Surrogate-model predictions

ZB GaAs, complex of Sb in place of one Ga atom and a Mn interstitial
functional: ML-HSE06
binding energy (positive if they attract) (Sb_Ga(+2) + Mn_i(0) + e⁻ → Sb_Ga–Mn_i(+1)): 0.31 eV

4H-SiC, complex of Ge replacing a Si atom and interstitial Li
functional: surrogate HSE06
remark: shallow levels aren't counted
position of the +1/-1 level above the VBM: 3.13 eV

α-Al2O3, Cu at an interstitial site in the first coordination shell of substitutional F on the O site
functional: ML-estimated HSE06
energy gain upon F_O(+1) + Cu_i(+1) → F_O–Cu_i(+2): -0.23 eV

monoclinic HfO2, W at a site normally held by Hf and W at a site normally held by Hf on neighbouring sites
functional: estimated HSE06
binding energy in the neutral charge state: 0.17 eV

diamond cubic Si [Fd-3m], Pd on Si's site next to a vacancy of Si
functional: ML-HSE06
binding energy (positive if they attract) (between neutral defects): 2.36 eV

InP, Al_int [+1], zinc-blende
functional: surrogate HSE06
energy barrier for diffusion (excluding formation): 1.26 eV

GaN [P63mc], Cl_N bound to a nearest-neighbour N vacancy with charge +1, wurtzite
functional: estimated HSE06
activation energy for migration: 4.49 eV

Ga2O3 [C2/m], interstitial Mo diffusion, β-phase, charge 0
functional: estimated r2SCAN
kinetic barrier to long-range diffusion: 1.03 eV

monoclinic ZrO2 [P21/c], Nb on Zr's site next to interstitial Cu
functional: ML-predicted HSE06
remark: shallow levels aren't counted
thermodynamic +4/+3 level above the valence band: 0.44 eV

α-quartz SiO2, first-neighbour pair formed by an interstitial Li atom and a single Nb atom replacing Si
functional: ML-predicted HSE06
remark: shallow levels aren't counted
transition level above valence band (+2/+1): 3.38 eV

2H-AlN, As_N-Be_Al complex
functional: ML-estimated HSE06
complex binding energy for total charge 0: 1.66 eV